{"compound": "Co3 Sn5 Y2", "space_group": "#36", "method": "ML-r²SCAN", "elastic anisotropy (universal index)": 0.210}
{"compound": "La3 O7 Ta1", "space_group": "#20", "method": "ML-r²SCAN", "optical polarizability [Å³ per formula unit]": 20.8}
{"compound": "Co8 Nb3 Pt1", "space_group": "#156", "method": "ML-r²SCAN", "ħω_p,min [eV]": 1.92}
{"compound": "Fe2 Ga4 Rh1", "space_group": "#10", "method": "ML-r²SCAN", "elastic anisotropy (universal index)": 0.53}
{"compound": "amorphous Si66B22Fe12 oxide", "method": "ML-r2SCAN+rVV10", "remark": "a learned potential made the glass", "⟨CN_cation⟩": 3.81}
{"compound": "Cs5 Ni1 P4 S12", "space_group": "#84", "method": "ML-r2SCAN+rVV10", "lateral contraction ratio ν": 0.296}
{"compound": "AuInAl4Se8", "space_group": "C2", "method": "ML-r2SCAN shifted to the HSE06 gap", "optical absorption edge at 10 μm⁻¹ (direct transitions only) [eV]": 3.22}
{"compound": "Ga1 Ir2 Ti2", "space_group": "#127", "method": "ML-r²SCAN", "speed of sound (longitudinal) [km/s]": 4.85}
{"compound": "Mg22 Si7 V3", "space_group": "#69", "method": "ML-r²SCAN", "magnetic polarization J [T]": 0.015}
{"compound": "As1 Ca1 Ge1 P1 Sn1", "space_group": "#1", "method": "ML-r²SCAN", "density of states at the Fermi energy [per eV per atom]": 0.0394}
{"compound": "Ca2 Nb4 Ni5", "space_group": "#69", "method": "ML-r²SCAN", "bulk modulus [GPa]": 118}
{"compound": "Co13 Hf2 P9 Sc6", "space_group": "#25", "method": "ML-r²SCAN", "smallest principal value of unscreened ħω_p [eV]": 1.03}
{"compound": "Cu1 S2 Sc1", "space_group": "#194", "method": "ML-r2SCAN+rVV10", "hole effective mass along the c axis [mₑ]": 0.91}
{"compound": "C1 Ga2 Na1 Ru2", "space_group": "#123", "method": "ML-r²SCAN", "speed of sound (longitudinal) [km/s]": 5.80}
{"compound": "amorphous Si66Ba21Ca13 oxide", "method": "ML-r2SCAN with HSE06's shift", "remark": "a learned potential made the glass; this method failed a lab check", "real part of the refractive index at 633 nm": 1.600}
{"compound": "Rh(001)/TaC(001) interface", "method": "ML-r2SCAN+rVV10", "interfacial separation [Å]": 1.97}